Estimated by a model fitted to DFT

When a hafnium–vacancy defect pair (Hf(Al)–V(Al)) in zinc-blende aluminum arsenide is calculated with estimated HSE06, the binding energy (positive if they attract) (Fermi level at the conduction band's bottom) is 1.2 eV.
We ran ML-predicted HSE06 on a selenium–titanium defect pair (Se(O)–Ti(Hf)) in monoclinic hafnia (remark: shallow levels aren't counted) and found that its transition level above valence band (-1/-2) is 5.22 eV.
We ran estimated HSE06 on a fluorine–phosphorus defect pair (F(O)–P(La)) in rhombohedral LAO and found that its binding energy (positive if they attract) (F_O(+1) + P_La(0) → F_O–P_La(+1)) is 0.37 eV.
We ran ML-HSE06 on an aluminum–beryllium defect pair (Al(Si)–Be(Si)) in hafnium orthosilicate (HfSiO4) (space group #141) (remark: shallow levels aren't counted) and found that its transition level below conduction band (0/-1) is 6.08 eV.
We ran estimated r²SCAN on diffusion of the Mg(Si)-V(Si) complex in fluorite-type cobalt disilicide and found that its migration barrier is 2.02 eV.
We ran ML-HSE06 on a tantalum–carbon defect pair (Ta(Zr)–C(i)) in monoclinic zirconium dioxide and found that its binding energy (positive if they attract) (Ta_Zr(+1) + C_i(-2) → Ta_Zr–C_i(-1)) is 0.95 eV.
We ran estimated HSE06 on interstitial Cu next to interstitial Cu in alpha-quartz SiO2 (space group P3221) and found that its binding energy (positive if they attract) (Cu_i(+1) + Cu_i(+1) → Cu_i–Cu_i(+2)) is -0.91 eV.
We ran ML-predicted HSE06 on a boron–boron defect pair (B(W)–B(W)) in 2H-tungsten diselenide (remark: shallow levels aren't counted) and found that its transition level above valence band (-2/-3) is 1.06 eV.
When phosphorus hopping between interstitial positions in β-gallium(III) oxide (charge state -1) is calculated with ML-r²SCAN, the migration barrier is 1.02 eV.
We ran ML-predicted HSE06 on a beryllium–vacancy defect pair (Be(Si)–V(Si)) in zinc-blende Si0.5Ge0.5 (atomically ordered alloy) and found that its binding energy (positive if they attract) (Be_Si(-2) + v_Si(-1) → Be_Si–v_Si(-3)) is -0.36 eV.
When a tungsten–vacancy defect pair (W(La)–V(O)) in hexagonal lanthana is calculated with surrogate HSE06 (remark: shallow levels aren't counted), the transition level above valence band (+1/0) is 4.16 eV.
We ran surrogate HSE06 on an arsenic–barium defect pair (As(O)–Ba(Ge)) in α-quartz germania (remark: shallow levels aren't counted) and found that its transition level above valence band (-1/-2) is 4.76 eV.